Estimated by a model fitted to DFT

I4/mmm TiH2(101) on Pmmn CrSBr(001)
functional: surrogate r2SCAN+rVV10
remark: this method failed a lab check: work of separation
ideal work of separation (W$_{sep}$): 0.25 J m⁻²

CrSi2-type NbGe$_{2}$(0001) on a rock-salt ThGe(100) substrate
functional: surrogate r2SCAN+rVV10
ideal work of separation (W$_{sep}$): 2.61 J m⁻²

face-centered cubic Ni(100) on a hexagonal NbSe$_{2}$(0001) substrate
functional: surrogate r2SCAN+rVV10
ideal work of separation (W$_{sep}$): 2.1 J m⁻²

face-centered cubic Au(100) on an orthorhombic NiGe(001) substrate
functional: surrogate r2SCAN+rVV10
ideal work of separation (W$_{sep}$): 2.38 J m⁻²